Surrogate-model predictions

formula	symmetry	system	functional	result
cubic Y2O3	Ia-3	single F atom replacing O directly beside Se substituting for O	ML-estimated HSE06	complex binding energy with E_F at the conduction band's bottom 0.51 eV
silicon	-	interstitial sodium beside a lithium interstitial	ML-HSE06	association energy for Li_i(+1) + Na_i(+1) + 2 e⁻ → Li_i–Na_i(0) 0 eV
2H-WSe2	P63/mmc	Cu substituting for W paired with O in place of one Se atom	ML-predicted HSE06	binding energy (positive if they attract) (Cu_W(-2) + O_Se(0) → Cu_W–O_Se(-2)) 0.32 eV
h-BN	-	Zr_B substitutional defect in the first coordination shell of Zr substituting for B	surrogate HSE06	charge-conserving binding energy for Zr_B(-1) + Zr_B(0) → Zr_B–Zr_B(-1) 1.58 eV
tetragonal SrTiO3	-	Fe_Ti-Li_i complex	surrogate HSE06	binding energy (positive if they attract) (Fe_Ti(-2) + Li_i(+1) → Fe_Ti–Li_i(-1)) 0.23 eV
2H-MoS2	P63/mmc	nearest-neighbor pair of a vacancy on the S site and K on the Mo site	surrogate HSE06	defect-pair binding energy for K_Mo(0) + v_S(0) → K_Mo–v_S(0) 1.92 eV
A-La2O3	-	extra, interstitial F atom beside an extra, interstitial Co atom	surrogate HSE06	energy gain upon Co_i(0) + F_i(-1) → Co_i–F_i(-1) 0.29 eV
β-Si3N4	P63/m	Y on Si's site next to Zr on Si's site	ML-HSE06	binding energy evaluated at mid-gap 0.04 eV
wurtzite BeO	-	first-neighbour pair formed by Y occupying one Be site and Ga on the O sublattice	ML-estimated HSE06	binding energy (positive if they attract) (between neutral defects) 6.5 eV
rutile SnO2	P42/mnm	substitutional Si on the Sn site as a nearest neighbour of N at a site normally held by O	estimated HSE06	association energy for N_O(+4) + Si_Sn(+1) → N_O–Si_Sn(+5) 1.61 eV
wurtzite AlN	-	Fe_Al-Ga_Al complex	ML-HSE06	binding energy (positive if they attract) (between neutral defects) -0.02 eV
zinc-blende ZnS	-	complex of the Mg-on-Zn substitution and a single Zr atom replacing Zn at nearest-neighbour separation	estimated HSE06	binding energy of the 0 complex 0.11 eV
zinc-blende GaSb	-	nearest-neighbour configuration of an interstitial Cr atom and one Si atom in place of a host Sb atom	surrogate HSE06	binding energy (positive if they attract) (Fermi level at the conduction band's bottom) 0.2 eV
SiGe, ordered as zinc blende (the real alloy is random)	-	one P atom in place of a host Ge atom and a single B atom replacing Si side by side	ML-predicted HSE06	binding energy (Fermi level at the valence band's top) 0.3 eV
CuAu-type InGaAs2	-	empty In lattice site next to a vacancy left by a missing In atom, an ordered alloy	ML-estimated HSE06	reaction energy gain for v_In(0) + v_In(0) → v_In–v_In(0) 1.22 eV
Hf0.5Zr0.5O2 in hafnia's polar orthorhombic form, with Hf and Zr in alternate (001) planes	-	V_O-F_i pair	surrogate HSE06	energy released by the reaction v_O(0) + F_i(-1) → v_O–F_i(-1) 0.73 eV